# A fitted model's guesses for materials that may not exist (not simulated directly)

With ML-r²SCAN, we obtain for Sc2NbSi2 in P4/mbm a plasma frequency of 2.58 eV.

Calculations on Ta8Nb3Ga3C6Se3 in P-3m1 with ML-r²SCAN yield a plasma frequency of 3.45 eV.

Calculations on Zr2PdZn16 in R3m with ML-r²SCAN yield a plasma frequency of 3.49 eV.

Calculations on CuZn3O3 in Pna21 with an ML model of the bands' velocities (r²SCAN, with PBEsol's spin-orbit correction) yield a plasma energy in r2SCAN of 1.89 eV.

Calculations on Nd2PtGe2 in I41/amd with ML-r²SCAN yield a plasma frequency of 2.29 eV.

With ML-r²SCAN, we obtain for TbNb2Ba4 in I4/mmm a plasma frequency of 2.13 eV.

Calculations on Cu3NiF6 in P-1 with ML-r²SCAN+U yield a plasma frequency of 0.79 eV.

With ML-r²SCAN, we obtain for TiNb4SiC3 in Pc a plasma frequency of 2.79 eV.